ML-r²SCAN+D3 gives Ge0.41As0.28Se0.31 glass (remark: a learned potential made the glass) a predicted electronic gap not counting tail states of 1.29 eV. ML-DFT-HSE06 predicts that Ti0.62Y0.31Si0.07O1.845 glass (remark: a learned potential made the glass) has a predicted band gap E_g including band-tail states of 4.21 eV.